Estimates from a network trained on simulations:

Task: estimate the ML-r2SCAN+rVV10 result for Ga2SiTe5 (P42/m).
Answer: electron mass (in the ab plane) 0.45 m_e